Formula, Functional, Remark, Result
PbHfxSn1−xO3 (x = 0.75)/YInO3 heterojunction on a (001) SrZr0.5Hf0.5O3 substrate, an ML model of a dielectric-dependent hybrid with spin–orbit coupling, this method failed a lab check, ΔEv (PbHf0.75Sn0.25O3 relative to YInO3) 0.56 eV
LaInO3/LaAlxGa1−xO3 (x = 0.25) heterojunction on a (001) SrZrO3 substrate, an ML model of a dielectric-dependent hybrid with spin–orbit coupling, this method failed a lab check, ΔEv (LaInO3 relative to LaAl0.25Ga0.75O3) -0.01 eV
β-Al0.5In0.25Ga1.25O3/β-AlIn0.25Ga0.75O3 on β-Al1.25In0.25Ga0.5O3(010), an ML model of a dielectric-dependent hybrid with spin–orbit coupling, this method failed a lab check, ΔEv (β-Al0.5In0.25Ga1.25O3 relative to β-AlIn0.25Ga0.75O3) 0.20 eV
β-Al0.25In0.25Ga1.5O3/β-(InxGa1−x)2O3 (x = 0.25) heterojunction on a (001) β-In0.25Ga1.75O3 substrate, an ML model of a dielectric-dependent hybrid with spin–orbit coupling, this method failed a lab check, ΔEv (β-Al0.25In0.25Ga1.5O3 relative to β-In0.5Ga1.5O3) -0.05 eV
β-(AlxSc1−x)2O3 (x = 0.375)/β-AlxIn1−xGaO3 (x = 0.5) heterojunction on a (010) β-Al0.5Ga1.5O3 substrate, an ML model of a dielectric-dependent hybrid with spin–orbit coupling, this method failed a lab check, ΔEv (β-Al0.75Sc1.25O3 relative to β-Al0.5In0.5GaO3) -0.22 eV
NaSbO3/KTaO3 heterojunction on a (001) KNbO3 substrate, an ML model of a dielectric-dependent hybrid with spin–orbit coupling, this method failed a lab check, ΔEv (NaSbO3 relative to KTaO3) -0.32 eV
BiAlxSc1−xO3 (x = 0.5)/CaxPb1−xSnO3 (x = 0.5) heterojunction on a (001) Y0.5Bi0.5GaO3 substrate, an ML model of a dielectric-dependent hybrid with spin–orbit coupling, this method failed a lab check, ΔEv (BiAl0.5Sc0.5O3 relative to Ca0.5Pb0.5SnO3) -0.14 eV
β-Ga2O3/β-(AlxIn1−x)2O3 (x = 0.75) heterojunction on a (010) β-Al0.25Ga1.75O3 substrate, an ML model of a dielectric-dependent hybrid with spin–orbit coupling, this method failed a lab check, ΔEv (β-Ga2O3 relative to β-Al1.5In0.5O3) 0.22 eV
KxNa1−xTaO3 (x = 0.5)/BiScxIn1−xO3 (x = 0.25) heterojunction on a (001) PbHfO3 substrate, an ML model of a dielectric-dependent hybrid with spin–orbit coupling, this method failed a lab check, ΔEv (K0.5Na0.5TaO3 relative to BiSc0.25In0.75O3) -0.58 eV
β-Al0.75In0.5Ga0.75O3/β-AlxIn1−xGaO3 (x = 0.75) heterojunction on a (001) β-Al1.5Ga0.5O3 substrate, an ML model of a dielectric-dependent hybrid with spin–orbit coupling, this method failed a lab check, ΔEv (β-Al0.75In0.5Ga0.75O3 relative to β-Al0.75In0.25GaO3) 0.18 eV
LaGaxIn1−xO3 (x = 0.75)/PbSnxTi1−xO3 (x = 0.25) heterojunction on a (001) SrTiO3 substrate, an ML model of a dielectric-dependent hybrid with spin–orbit coupling, this method failed a lab check, ΔEv (LaGa0.75In0.25O3 relative to PbSn0.25Ti0.75O3) -1.11 eV
SrZrxSn1−xO3 (x = 0.75)/Ba0.5Ca0.5Zr0.25Hf0.75O3 heterojunction on a (001) PbHfO3 substrate, an ML model of a dielectric-dependent hybrid with spin–orbit coupling, this method failed a lab check, ΔEv (SrZr0.75Sn0.25O3 relative to Ba0.5Ca0.5Zr0.25Hf0.75O3) -0.05 eV
KTaxNb1−xO3 (x = 0.5)/NaSbO3 heterojunction on a (001) SrTiO3 substrate, an ML model of a dielectric-dependent hybrid with spin–orbit coupling, this method failed a lab check, ΔEv (KTa0.5Nb0.5O3 relative to NaSbO3) 0.65 eV
PbSnO3/LaAlxLu1−xO3 (x = 0.25) heterojunction on a (001) GdScO3 substrate, an ML model of a dielectric-dependent hybrid with spin–orbit coupling, this method failed a lab check, ΔEv (PbSnO3 relative to LaAl0.25Lu0.75O3) 0.02 eV
β-(InxGa1−x)2O3 (x = 0.125)/β-(AlxGa1−x)2O3 (x = 0.375) heterojunction on a (010) β-Al0.5In0.5GaO3 substrate, an ML model of a dielectric-dependent hybrid with spin–orbit coupling, this method failed a lab check, ΔEv (β-In0.25Ga1.75O3 relative to β-Al0.75Ga1.25O3) -0.08 eV
LaScO3/SrxPb1−xTiO3 (x = 0.5) heterojunction on a (001) K0.5Na0.5NbO3 substrate, an ML model of a dielectric-dependent hybrid with spin–orbit coupling, this method failed a lab check, ΔEv (LaScO3 relative to Sr0.5Pb0.5TiO3) -0.98 eV
CaTiO3/PbHfxTi1−xO3 (x = 0.25) heterojunction on a (001) AgTaO3 substrate, an ML model of a dielectric-dependent hybrid with spin–orbit coupling, this method failed a lab check, ΔEv (CaTiO3 relative to PbHf0.25Ti0.75O3) -1.08 eV
BaSnO3/LaGaxSc1−xO3 (x = 0.5) heterojunction on a (001) Ca0.5Pb0.5Zr0.5Sn0.5O3 substrate, an ML model of a dielectric-dependent hybrid with spin–orbit coupling, this method failed a lab check, ΔEv (BaSnO3 relative to LaGa0.5Sc0.5O3) -0.67 eV
Sr0.5Pb0.5HfO3/Ca0.5Pb0.5HfO3 on PbSnO3(001), an ML model of a dielectric-dependent hybrid with spin–orbit coupling, this method failed a lab check, ΔEv (Sr0.5Pb0.5HfO3 relative to Ca0.5Pb0.5HfO3) -0.19 eV
SrZrxTi1−xO3 (x = 0.75)/PbSnO3 heterojunction on a (001) KTaO3 substrate, an ML model of a dielectric-dependent hybrid with spin–orbit coupling, this method failed a lab check, ΔEv (SrZr0.75Ti0.25O3 relative to PbSnO3) -0.80 eV
PbTiO3/KxAg1−xSbO3 (x = 0.5) heterojunction on a (001) AgNbO3 substrate, an ML model of a dielectric-dependent hybrid with spin–orbit coupling, this method failed a lab check, ΔEv (PbTiO3 relative to K0.5Ag0.5SbO3) 0.69 eV
LaxY1−xAlO3 (x = 0.5)/CaSnO3 heterojunction on a (001) BiGaO3 substrate, an ML model of a dielectric-dependent hybrid with spin–orbit coupling, this method failed a lab check, ΔEv (La0.5Y0.5AlO3 relative to CaSnO3) 0.66 eV
SrHfxTi1−xO3 (x = 0.75)/CaTiO3 heterojunction on a (001) SrHf0.75Ti0.25O3 substrate, an ML model of a dielectric-dependent hybrid with spin–orbit coupling, this method failed a lab check, ΔEv (SrHf0.75Ti0.25O3 relative to CaTiO3) -0.50 eV
β-AlGaO3/β-AlxIn1−xGaO3 (x = 0.5) heterojunction on a (−201) β-Al0.5Ga1.5O3 substrate, an ML model of a dielectric-dependent hybrid with spin–orbit coupling, this method failed a lab check, ΔEv (β-AlGaO3 relative to β-Al0.5In0.5GaO3) -0.64 eV